Surrogate-model predictions

At the ML-HSE06 level, the Cd-on-Hf substitution paired with the Ag_Hf substitutional defect at nearest-neighbour distance in monoclinic HfO2 in P21/c shows a defect-pair binding energy for Ag_Hf(0) + Cd_Hf(0) → Ag_Hf–Cd_Hf(0) of 0.79 eV.

According to ML-HSE06, Li on Ga's site next to Sn on Ga's site in wurtzite GaN (remark: shallow levels aren't counted) has a +1/0 level relative to the VBM of 0.22 eV.

At the surrogate HSE06 level, Na on Ga's site next to Sr on Ga's site in zinc-blende GaAs shows a reaction energy gain for Na_Ga(-2) + Sr_Ga(-1) → Na_Ga–Sr_Ga(-3) of -0.44 eV.

According to ML-predicted HSE06, a complex of the W-on-Hf substitution and the Cu interstitial at nearest-neighbour separation in HfZrO4 in Pc (an ordered alloy) (remark: shallow levels aren't counted) has a ε(0/-1) above the valence band maximum of 4.68 eV.

According to ML-predicted HSE06, the nearest-neighbour configuration of one Cu atom in an interstitial position and an interstitial Li atom in α-quartz SiO2 in P3221 (remark: shallow levels aren't counted) has a ε(+3/+2) above the valence band maximum of 0.89 eV.

At the surrogate r2SCAN level, La_Y–V_Y pair [-3] in YOF in R-3m (rhombohedral) shows a hopping barrier for long-range diffusion of 3.14 eV.

At the estimated HSE06 level, P substituting for Si and one Mn atom in an interstitial position side by side in 4H-SiC shows a fixed-charge binding energy for P_Si(+1) + Mn_i(+2) → P_Si–Mn_i(+3) of -0.95 eV.

According to ML-estimated HSE06, the nearest-neighbour configuration of one As atom in place of a host O atom and C on the Al sublattice in α-Al2O3 in R-3c has a neutral-state association energy of 4.85 eV.

According to estimated DFT-r2SCAN, vanadium migration by the interstitial mechanism in Ga2O3 in C2/m (β-phase, charge +2) has a migration barrier of 0.94 eV.

According to surrogate HSE06, Li on Zn's site next to Ti on In's site in InGaZnO4 in P2/m (an ordered alloy) has a stabilization energy of the pair in Li_Zn(0) + Ti_In(+1) → Li_Zn–Ti_In(+1) of 0.09 eV.

At the ML-predicted HSE06 level, the first-neighbour pair formed by one Na atom in place of a host La atom and the Na interstitial in hexagonal La2O3 shows an equilibrium binding energy at mid-gap of 0.75 eV.

According to ML-predicted HSE06, interstitially diffusing Ta carrying total charge +5 in TiO2 in P42/mnm (rutile) has a migration barrier of 1.39 eV.

According to surrogate HSE06, an extra Cl atom between lattice sites adjacent to H at an interstitial site in diamond cubic Si in Fd-3m has a complex binding energy, Cl_i(+1) + H_i(-1) → Cl_i–H_i(0) of 1.72 eV.

According to estimated HSE06, chlorine at an oxygen site next to a manganese interstitial in baddeleyite (ZrO2) has an association energy for Cl_O(+1) + Mn_i(+4) → Cl_O–Mn_i(+5) of -0.56 eV.

At the ML-estimated r2SCAN level, diffusing Fe interstitials, q = 0 in zinc-blende ZnSe shows a kinetic barrier to long-range diffusion of 0.49 eV.

At the estimated HSE06 level, diffusing Ti interstitials in the +3 charge state in wurtzite AlN shows a migration energy of 2.08 eV.

According to ML-estimated HSE06, a nearest-neighbor pair of Sn on the In site and I in place of one O atom in bixbyite In2O3 has a fixed-charge binding energy (q = +4) of -1.3 eV.

According to estimated r2SCAN, mobile interstitial Te, q = +6 in BeO (wurtzite) has a long-range migration barrier of 4.25 eV.

According to ML-estimated HSE06, a nearest-neighbor pair of a Be_i interstitial and a Ga atom occupying a Si site in zinc-blende SiGe in F-43m (an ordered alloy) (remark: shallow levels aren't counted) has a (+1/-1) level measured from the valence band maximum of 0.77 eV.

At the ML-HSE06 level, a single Si atom replacing P adjacent to the K_In substitutional defect in zinc-blende InP (remark: shallow levels aren't counted) shows a position of the -2/-3 level above the VBM of 1.3 eV.

According to estimated HSE06, the silicon vacancy beside a B_Si substitution in β-Si3N4 has a binding energy of the pair in charge state -3 of -0.53 eV.

At the ML-estimated HSE06 level, C at a site normally held by Te in the first coordination shell of a single Sn atom replacing Cd in cubic CdTe shows a binding energy (positive if they attract) (between neutral defects) of 2.55 eV.

At the ML-estimated r2SCAN level, He on interstitial sites in fcc Ag shows a diffusion barrier of 0.13 eV.

According to estimated r2SCAN, the 0 state of Sn_Ge + V_Ge complex in Ge (diamond-cubic) has a migration energy of 1.09 eV.